Neural-network predictions (not simulated directly)

V2Ga5 on CdTe(110); ML-r²SCAN; interfacial energy: 1.13 J m⁻²
Lu2 O7 Sn4 [P2_1, No. 4], neutral vacancy on the O sublattice (V_O), O-rich conditions; ML-r²SCAN; E_f: 4.49 eV
Ag9 Cl26 Ge1 Na12 Sc2 [P-1, No. 2]; ML-HSE; estimated bandgap: 1.17 eV
dihafnium silicide [I4/mcm, No. 140]; ML-r²SCAN, quasi-harmonic to first order; mean linear thermal expansion coefficient at 300 K from r2SCAN: 6.8 10⁻⁶/K
IrTe2–monolayer GaS interface; ML-r²SCAN+rVV10; unrelaxed work of adhesion: 0.24 J m⁻²
cubic KMgF3(100)/AlAs3(100) [Im-3]; ML-r²SCAN+rVV10 (remark: this method failed a lab check); ideal work of separation: 0.27 J m⁻²
glassy Sn–N (79 at.% Sn and 21 at.% N, 2.564 g/cm3); ML-r²SCAN+rVV10 (remark: a learned potential made the glass); formation energy relative to the pure elements: 0.21 eV per atom
Li10BaSi2O10 [C2/m]; ML-r²SCAN; hole effective mass: 4.1 m_e
interface of In0.5625Al0.4375As0.3125Sb0.6875 with InSb, coherently strained to (001)-oriented InSb; ML-HSE06 with spin–orbit coupling (remark: this method failed a lab check); valence band discontinuity ΔE_v (positive if higher in the first layer): -0.08 eV
rhombohedral TeO3(01-12)/rhombohedral GaF3(01-12); ML-r²SCAN+rVV10 (remark: this method failed a lab check); ideal work of separation: 2.22 J m⁻²
O7 Si2 Te1 [Pa-3, No. 205]; ML-r²SCAN+rVV10; enthalpy of formation: -2.16 eV per atom
K7Pr3Ag2Sb4S16 [Pc]; ML-r²SCAN+rVV10 (remark: 4f levels left out); estimated bandgap: 1.88 eV
ordered Mg0.5Cd0.5TiO3 [R3, No. 146], 300 K; ML-r²SCAN; monoisotopic lattice thermal conductivity: 6.3 W/(m K)
Mg1 O26 Sn9 Zn1 Zr3 [Cm, No. 8]; ML-r²SCAN; hole effective mass: 3.3 m_e
Ag1 Cr4 In1 S8 [F-43m, No. 216]; ML-r²SCANh (remark: without LO-TO splitting); highest Γ-point phonon frequency: 392 cm⁻¹
melt-quenched amorphous Fe–Ni–B (86 at.% Fe, 4 at.% Ni and 10 at.% B); ML-r²SCAN (remark: a learned potential made the glass); density ρ: 7.54 g/cm3
C13H11CuNO6 [P-1]; ML-r²SCAN+rVV10; enthalpy of formation: -0.40 eV per atom
zinc aluminate [Pnma, No. 62]; ML-r²SCAN; static ε_r: 12.3
film of tetragonal IrO2(100) on TiO2(112) [I4_1/amd]; ML-r²SCAN+rVV10 with HSE06 band edges (remark: this method failed a lab check); n-type barrier height: 1.04 eV
crystalline Nb3PdN4 on amorphous HfO2 with 2 O/nm² between them; ML-r²SCAN (remark: a learned potential made the glass; this method failed a lab check); effective workfunction Φ_eff: 4.53 eV
cuprous aluminum tetrachloride [P-42c, No. 112], S-for-Cl substitution (S_Cl); ML-DD-RSH-CAM (remark: further charges may be stable); charge-state transition level (0/1−) referenced to the VBM: 4.11 eV
interface of Ba0.5Pb0.5Ti0.75Ge0.25O3 with KNbO3, coherently strained to (001)-oriented SrTiO3; an ML model of a dielectric-dependent hybrid with spin–orbit coupling (remark: this method failed a lab check); valence band discontinuity ΔE_v (positive if higher in the first layer): 0.91 eV
ordered MnGa0.5Al0.5 [P4/mmm, No. 123]; ML-r²SCAN; bulk modulus: 101 GPa
Ga4 O8 Pb1 [C2/m, No. 12]; ML-r²SCAN; CBM effective mass: 0.30 m_e